Estimated by a model fitted to DFT

1. tetragonal Sr2Nb5O9(001)/monoclinic Pt6Si5(001): ML-predicted r2SCAN+rVV10 work of separation 1.7 J m-2
2. P213 PtAl(100) on P42/mnm TaO2(100): ML-predicted r2SCAN+rVV10 work of separation 1.56 J m-2
3. R-3m Bi4Se3(0001) on C2/c BeP2(110): ML-predicted r2SCAN+rVV10 (remark: this method failed a lab check: work of separation) work of separation 0.34 J m-2
4. bcc V(110)/orthorhombic RuB2(001): ML-predicted r2SCAN+rVV10 work of separation 5.01 J m-2
5. cubic Sc2O3(110)/cubic KTaO3(110): ML-predicted r2SCAN+rVV10 work of separation 1.44 J m-2
6. Tl(0001) on C(001) (diamond structure): ML-predicted r2SCAN+rVV10 (remark: this method failed its lab check) work of separation 1.15 J m-2
7. Sr(111) on Ta2O5(110) (B-type pentoxide structure): ML-predicted r2SCAN+rVV10 (remark: this method failed a lab check: a work of adhesion's change between two substrates) work of separation 1.86 J m-2
8. tetragonal Fe2B(001)/C40 TaGe2(10-11): ML-predicted r2SCAN+rVV10 work of separation 3.49 J m-2
9. cubic LuMg(110)/cubic YSe(100): ML-predicted r2SCAN+rVV10 work of separation 1.25 J m-2
10. P4/nmm ZrS(001) on P-6m2 TaN(10-11): ML-predicted r2SCAN+rVV10 work of separation 2.21 J m-2
11. bcc Cr(110)/tetragonal AgAlSe2(101): ML-predicted r2SCAN+rVV10 (remark: this method failed a lab check: work of separation) work of separation 1.9 J m-2
12. cubic K2PdCl6(110)/rhombohedral AgInO2(01-12): ML-predicted r2SCAN+rVV10 work of separation 0.45 J m-2
13. cubic LaB6(111)/6H SiC(0001)B: ML-predicted r2SCAN+rVV10 (remark: this method failed a lab check: work of separation) work of separation 3.56 J m-2
14. c-BN(100)/tetragonal RuIn3(001): ML-predicted r2SCAN+rVV10 work of separation 1.46 J m-2
15. cubic LaH2(111)/hexagonal YCu5(10-10): ML-predicted r2SCAN+rVV10 work of separation 1.71 J m-2
16. cubic Laves phase PrPt2(110)/tetragonal WO3(001): ML-predicted r2SCAN+rVV10 (remark: this method failed a lab check: work of separation) work of separation 1.9 J m-2
17. hexagonal La(0001)/orthorhombic SrCaSi(101): ML-predicted r2SCAN+rVV10 (remark: this method failed a lab check: work of separation) work of separation 1.44 J m-2
18. hexagonal Co(10-10)/cubic ZrRh3(111): ML-predicted r2SCAN+rVV10 work of separation 4.19 J m-2
19. hexagonal Ni3N(10-11)/fcc Pb(110): ML-predicted r2SCAN+rVV10 work of separation 2.65 J m-2
20. CsCl-type HoHg(100)/trigonal Ta2C(0001): ML-predicted r2SCAN+rVV10 work of separation 3.35 J m-2
21. Pm-3m NdCd(111) on Fm-3m Al(111): ML-predicted r2SCAN+rVV10 work of separation 2.1 J m-2
22. I41/amd LuVO4(110) on R-3m RbTmO2(0001): ML-predicted r2SCAN+rVV10 work of separation 0.37 J m-2
23. delafossite PtCoO2(0001)/orthorhombic Ir3Si4(100): ML-predicted r2SCAN+rVV10 work of separation 5.66 J m-2
24. cubic RuAl(111)/orthorhombic Pt3Ge2(001): ML-predicted r2SCAN+rVV10 work of separation 3.38 J m-2